A fitted model's guesses for real and hypothetical materials (not calculations).

At the ML-r2SCAN meta-GGA level, the Al(F) alloy at 850 K shows a Gibbs energy of GB segregation of -0.72 eV.

At the ML-r2SCAN meta-GGA level, Rh in Ni at 400 K shows a Gibbs energy of GB segregation of -0.27 eV.

At the ML-r2SCAN meta-GGA level, the Ag(Tc) alloy at 800 K shows a Gibbs energy of GB segregation of -0.03 eV.

According to ML-r2SCAN meta-GGA, Bi in Co at 600 K has a Gibbs energy of GB segregation of -1.06 eV.

According to ML-r2SCAN meta-GGA, B in Mo at 400 K has a Gibbs energy of GB segregation of -2.96 eV.

At the ML-r2SCAN meta-GGA level, the Ag(Bi) alloy at 750 K shows a Gibbs energy of GB segregation of -0.31 eV.

At the ML-r2SCAN meta-GGA level, Zr in Ru at 850 K shows a Gibbs energy of GB segregation of -0.61 eV.

At the ML-r2SCAN meta-GGA level, As in Al at 700 K shows a Gibbs energy of GB segregation of -0.47 eV.

At the ML-r2SCAN meta-GGA level, the Rh(Sb) alloy at 600 K shows a Gibbs energy of GB segregation of -0.67 eV.

According to ML-r2SCAN meta-GGA, the W(C) alloy at 600 K has a Gibbs energy of GB segregation of -2.84 eV.

According to ML-r2SCAN meta-GGA, the Al(H) alloy at 650 K has a Gibbs energy of GB segregation of -0.19 eV.

At the ML-r2SCAN meta-GGA level, the Ag(Sn) alloy at 450 K shows a Gibbs energy of GB segregation of -0.16 eV.